{"formula": "Cu3Ir3Ga2Al", "sg": "#189", "xc": "ML-r²SCAN", "estimated energy gap [eV]": 0.00}